A fitted model's guesses (not simulated directly).

hexagonal SrCuSi (strontium copper silicide) [P63/mmc], pair of Cu_Si and Si_Cu antisite defects, charge: 0 | ML-r²SCAN | energy to exchange two nearby atoms: 0.54 eV
tetragonal CaIr2Si2 (calcium iridium silicide) [I4/mmm], pair of Ir_Si and Si_Ir antisite defects, charge: 0 | ML-r²SCAN | energy to exchange two nearby atoms: 4.09 eV
Ba3CaIr2O9 [C2/c], Ba and Ca on each other's sites, charge: 0 | ML-r²SCAN | energy to exchange two nearby atoms: 3.08 eV
rhombohedral Sr3BaTeO6 [R-3c], pair of Te_Ba and Ba_Te antisite defects, charge: 0 | ML-r2SCAN+U | energy to exchange two nearby atoms: 2.91 eV
cubic Li4Al3Ge3O12I [P-43n], pair of I_Li and Li_I antisite defects, charge: 0 | ML-r²SCAN | energy to exchange two nearby atoms: 4.64 eV
triclinic ZnGeSiO5 [P-1], pair of Zn_Si and Si_Zn antisite defects, charge: 0 | ML-r²SCAN | energy to exchange two nearby atoms: 2.84 eV
orthorhombic GaOF [Fddd], pair of F_O and O_F antisite defects, charge: 0 | ML-r²SCAN | energy to exchange two nearby atoms: 0.94 eV
tetragonal Rb2AgTaO4 (rubidium silver tantalum oxide) [P4/mmm], pair of Rb_Ta and Ta_Rb antisite defects, charge: 0 | ML-r²SCAN | energy to exchange two nearby atoms: 4.90 eV
orthorhombic Sr3Ge (strontium germanide) [Pnma], pair of Sr_Ge and Ge_Sr antisite defects, charge: 0 | ML-r²SCAN | energy to exchange two nearby atoms: 3.14 eV
orthorhombic MgTa2O4 (magnesium tantalum oxide) [Pnnm], pair of Ta_O and O_Ta antisite defects, charge: 0 | ML-r²SCAN | energy to exchange two nearby atoms: 10.62 eV
Zn2SiS4 [I-42m], S and Si on each other's sites, charge: 0 | ML-r²SCAN | energy to exchange two nearby atoms: 6.92 eV
tetragonal MnTi2O4 (manganese titanium oxide) [I41/a], pair of Ti_Mn and Mn_Ti antisite defects, charge: 0 | ML-r2SCAN+U | energy to exchange two nearby atoms: 0.69 eV